Properties predicted by machine learning for known or invented materials (not calculations):

## Zr (P63/mmc), dilute W solute
ML-r2SCAN results
enthalpy of dissolution of the solute from its elemental form: 1.41 eV

## rhenium (P63/mmc), dilute-limit Mn incorporation
ML-r2SCAN results
enthalpy of dissolution of the solute from its elemental form: 0.22 eV